Estimates, from a fitted model

# ML-estimated mean atomic volume [Å³]; ML-estimated total thermal conductivity [W/(cm K)]
Mn2PdTm 17.64, 0.123
AgBiCu2Se4 (I-42m) 24.2, 0.0098
As4Ca4Zr (P-43n) 25.7, 0.0190
CsLuMo2Se8 30.1, 0.0104
GaPd34Se12 16.14, 0.0273
H2MgO4P6 15.98, 0.0348
CuH5N3O6V4 9.69, 0.0313
BNdO5Zr 12.04, 0.0292
Cu4S7Y2 18.66, 0.0260
F6MgO6S2Te2 14.46, 0.0131
NbIr1.8Os1.2 (Pm-3m) 14.71, 0.52
C4Ho4Ni13 12.38, 0.132
CuSn2Ti 18.81, 0.191
CoFH2O5Te 10.58, 0.0233
NaP2H8C1.8Ge0.2NO6 (P-1) 9.54, 0.0112
F2Ni2O3Se 11.76, 0.0335